Estimates from a network trained on simulations for possibly hypothetical materials:

ML-r2SCAN+rVV10 run on C9Rb11Cu2N15 [P-1, triclinic] finished: Poisson's ratio σ = 0.323
ML-r²SCAN run on Sc2Zn3Po2Pt9 [P4/mmm, tetragonal] finished: Poisson's ratio σ = 0.323
ML-r²SCAN run on YRh2O6 [P-31m, trigonal] finished: Poisson's ratio σ = 0.340
ML-r²SCAN run on La6Al3ZnCo14 [R-3m] finished: Poisson's ratio σ = 0.375
ML-r²SCAN run on SrYSn [I4/mmm, tetragonal] finished: Poisson's ratio σ = 0.220
ML-r2SCAN+rVV10 run on Y4BiTe2O [P2/m, monoclinic] finished: Poisson's ratio σ = 0.276
ML-r²SCAN run on Hf4Co2Pd3Rh3 [Imma] finished: Poisson's ratio σ = 0.330
ML-r²SCAN run on CdZr4N3 [P4mm, tetragonal] finished: Poisson's ratio σ = 0.268